These calculated values have been blurred a little, so none is exact

{"formula": "4H-SiC", "sg": "P63mc", "case": "substitutional Ti on the Si site with a vacant C site as its nearest neighbour", "xc": "approximate HSE06", "depth of the -1/-2 level below the CBM [eV]": 0.71}